Calculated results with some random noise added

With approximate HSE06, we obtain for the nearest-neighbour pair of the N_i defect and substitutional Si on the Al site in wurtzite AlN (space group P63mc) a neutral complex dissociation energy of 4.04 eV.
With approximate HSE06, we obtain for a complex of a Bi_Si substitution and Bi at a Si site in diamond cubic Si (space group Fd-3m) a charge-conserving binding energy for Bi_Si(0) + Bi_Si(0) → Bi_Si–Bi_Si(0) of 0.17 eV.
Calculations on N on O's site next to S on O's site in α-quartz SiO2 with approximate HSE06 yield a stabilization energy of the pair in N_O(0) + S_O(+1) → N_O–S_O(+1) of 2.04 eV.
With approximate HSE06, we obtain for a single C atom replacing O as a nearest neighbour of a single N atom replacing O in monoclinic HfO2 (space group P21/c) (remark: a level of C_O–N_O may be missing) a binding energy (positive if they attract) (C_O(+3) + N_O(-1) → C_O–N_O(+2)) of 2.82 eV.
Calculations on a C_As substitution next to substitutional Ga on the As sublattice in ZB GaAs with approximate HSE06 yield a charge-conserving binding energy for C_As(-1) + Ga_As(-2) → C_As–Ga_As(-3) of -0.44 eV.
Calculations on a complex of germanium at a zirconium site and silicon in place of one zirconium atom in monoclinic ZrO2 with approximate HSE06 yield a E_B (neutral) of 0.63 eV.
With approximate HSE06, we obtain for the Ge-on-Al substitution as a nearest neighbour of Ge occupying one Al site in α-Al2O3 a binding energy (attraction positive) for Ge_Al(-1) + Ge_Al(-1) → Ge_Al–Ge_Al(-2) of -0.48 eV.
With approximate HSE06, we obtain for the first-neighbour pair formed by Li on the Zn sublattice and a vacant In site in InGaZnO4 (space group P2/m) (an ordered alloy) (remark: Li_Zn–v_In(-4) may not be converged; Li_Zn–v_In can rearrange into a lower defect) a fixed-charge binding energy for Li_Zn(-1) + v_In(-3) → Li_Zn–v_In(-4) of -1.04 eV.
Calculations on fluorine at an oxygen site paired with lithium at a magnesium site in MgO (space group Fm-3m) with approximate HSE06 yield a Fermi-level-dependent binding energy at the valence band's top of 0.47 eV.
Calculations on substitutional Al on the Ti site adjacent to the O monovacancy in anatase TiO2 (space group I41/amd) with approximate HSE06 yield a pair binding energy at total charge +1 of 0.6 eV.
With approximate HSE06, we obtain for N at a site normally held by O paired with the Si-on-Ge substitution at nearest-neighbour distance in argutite (GeO2) (remark: N_O–Si_Ge(+5) may not be converged; N_O(+5) can rearrange into a lower defect; N_O(+5) may not be converged; the host may rearrange around N_O(+5)) a binding energy with the Fermi level at the valence band's top of 1.83 eV.
Calculations on a Mg_Zn substitution next to a lithium atom at an interstitial site in wurtzite ZnO (space group P63mc) with approximate HSE06 yield a E_B (neutral) of 0.25 eV.
With approximate HSE06, we obtain for Si at a site normally held by Ge in the first coordination shell of one H atom in an interstitial position in diamond-cubic Ge an energy released by the reaction Si_Ge(0) + H_i(+1) → Si_Ge–H_i(+1) of -0.16 eV.
With approximate HSE06, we obtain for the nearest-neighbour pair of Si substituting for Ga and Mg occupying one Ga site in β-Ga2O3 a E_B (neutral) of 4.14 eV.
Calculations on B on C's site next to Sn on C's site in diamond (C) with approximate HSE06 yield a binding energy (positive if they attract) (Fermi level at the valence band's top) of 2.84 eV.
Calculations on the O_C-Sc_Si pair in 4H-SiC with approximate HSE06 yield a binding energy (positive if they attract) (Fermi level at the conduction band's bottom) of 1.71 eV.
Calculations on the Zr_La-V_O complex in hexagonal La2O3 with approximate HSE06 yield a binding energy of the complex formed via Zr_La(+1) + v_O(0) → Zr_La–v_O(+1) of 0.22 eV.
Calculations on a nearest-neighbor pair of a Li_i interstitial and C at a N site in wurtzite GaN with approximate HSE06 yield a binding energy (positive if they attract) (C_N(-1) + Li_i(+1) → C_N–Li_i(0)) of 0.62 eV.
Calculations on Ti at a Si site next to a V_N vacancy in β-Si3N4 (space group P63/m) with approximate HSE06 yield a binding energy in the neutral charge state of 2.06 eV.